Output of a DFT surrogate for possibly hypothetical materials.

Calculations on Sn2BaS3 (space group C2/c) with ML-r2SCAN+rVV10 yield an estimated band gap of 1.24 eV.
With ML-DFT (r2SCAN), we obtain for SrZnAl2S5 (space group I4/mcm) an estimated band gap of 2.99 eV.
Calculations on Ca3SnO3Te (space group Pmn21) with ML-r2SCAN+U yield an estimated band gap of 1.24 eV.
With ML-r2SCAN+rVV10, we obtain for PaRhCa2N (space group P4/mmm) an estimated band gap of 0.00 eV.
Calculations on LaCr3GeH2O9 (space group P1) with ML-r2SCAN+U yield an estimated band gap of 2.02 eV.
Calculations on GaNi6Mg5 (space group Cmmm) with ML-DFT (r2SCAN) yield an estimated band gap of 0.00 eV.
With ML-r2SCAN+U, we obtain for Ti2GdP4O14 (space group P-1) an estimated band gap of 1.09 eV.
Calculations on Pt2K (space group P6/mmm) with ML-r2SCAN+rVV10 yield an estimated band gap of 0.00 eV.